Estimated by a model fitted to DFT

* 4H-SiC, single Si atom replacing C next to the La_Si substitutional defect: ML-predicted HSE06 binding energy (attraction positive) for La_Si(-1) + Si_C(0) → La_Si–Si_C(-1) -0.14 eV
* w-AlN, Ge_Al-K_i complex: surrogate HSE06 (remark: shallow levels aren't counted) transition level above valence band (0/-1) 5.43 eV
* quartz-type GeO2, Mo on Ge's site next to N on O's site: estimated HSE06 (remark: shallow levels aren't counted) ε(+2/+1) above the valence band maximum 0.86 eV
* α-Al2O3, Be_Al-Fe_Al pair: estimated HSE06 binding energy for Be_Al(0) + Fe_Al(0) → Be_Al–Fe_Al(0) 0.75 eV
* diamond cubic Si, Ag at a site normally held by Si adjacent to an extra Si atom between lattice sites: ML-predicted HSE06 (remark: shallow levels aren't counted) location of ε(0/-1) above the valence band edge 1.04 eV
* wurtzite GaN, In on the Ga site next to a missing N atom: estimated HSE06 (remark: shallow levels aren't counted) transition level above valence band (+3/+2) 0.16 eV
* alpha-quartz SiO2 (space group P3221), copper atom at an interstitial site beside bromine substituting for oxygen: estimated HSE06 (remark: shallow levels aren't counted) location of ε(0/-2) above the valence band edge 7.09 eV
* ZrO2, Fe interstitial in charge state +4, monoclinic: ML-predicted HSE06 migration barrier 2.74 eV